A fitted model's guesses for materials that may not exist.

Calculations on the (10-1) surface of CaAg2HfO4 (P2) with ML-DFT (r2SCAN) yield an E_surf of 0.83 J/m2.

Calculations on a (111) slab of K2GaHF4 (P4/mmm) with ML-DFT (r2SCAN) yield an E_surf of 0.31 J/m2.